Within ML-r2SCAN with HSE06 band edges, TiPt3 on 6H-SiC(0001) (remark: this method failed a lab check) is found to have a φ_Bn of 1.6 eV.

Within ML-r2SCAN with HSE06 band edges, LaRh2 on AlAs(001) (remark: this method failed a lab check) is found to have a φ_Bn of 0.6 eV.

Y2Au on β-Ga2O3(100) was studied in ML-r2SCAN with HSE06 band edges (remark: this method failed a lab check), where its φ_Bn equals 0.1 eV.

Nb2Se on c-BN(001) was studied in ML-r2SCAN with HSE06 band edges (remark: this method failed a lab check), where its φ_Bn equals 3.3 eV.

Y5Si3 on Ge(110) was studied in ML-r2SCAN with HSE06 band edges (remark: this method failed a lab check), where its φ_Bn equals 0.5 eV.

Pd5In3 on Si(100), with segregated Pd was studied in ML-r2SCAN with HSE06 band edges (remark: this method failed a lab check), where its φ_Bn equals 0.6 eV.

La2Ni3 on Ge(111) was studied in ML-r2SCAN with HSE06 band edges (remark: this method failed a lab check), where its φ_Bn equals 0.5 eV.

VSb2 on AlN(10-10) was studied in ML-r2SCAN with HSE06 band edges (remark: this method failed a lab check), where its φ_Bn equals 2.4 eV.